Neural-network predictions for possibly hypothetical materials:

Rh₂ZrGe₂ (001) surface (space group I4/mmm) by ML-DFT-r2SCAN → vacuum work function 3.45 eV
InNb₄N₃ (10-12) surface (space group P6₃/mmc) by ML-DFT-r2SCAN → vacuum work function 3.58 eV
CuY₂Ge₃ (100) surface (space group Fmmm) by ML-DFT-PBEsol → vacuum work function 3.97 eV
IrY₂Si₂ (111) surface (space group P4/mbm) by ML-r²SCAN+rVV10 → vacuum work function 3.76 eV
Rh₁₆Ta₃ (11-20) surface (space group P6₃/m) by ML-DFT-r2SCAN → vacuum work function 4.50 eV
TaB (041) surface (space group Cmcm) by ML-DFT-r2SCAN → vacuum work function 4.49 eV
RhSc₉Ge₄ (011) surface (space group I222) by ML-DFT-r2SCAN → vacuum work function 3.46 eV
Y10NiPtRh4 (space group C2/m), (11-1) surface by ML-DFT-r2SCAN → vacuum work function 2.95 eV